Surrogate-model predictions for known or invented materials (not simulated directly)

ML-r²SCAN+rVV10 gives Cd(0001) on YB6(111) (calcium hexaboride structure) (remark: this method failed a lab check) an interfacial cleavage energy of 0.89 J/m^2.
ML-r²SCAN+rVV10 gives Sc(0001) on Sr-ended SrZrO3(101) (orthorhombic perovskite structure) (remark: this method failed a lab check) an interfacial cleavage energy of 1.51 J/m^2.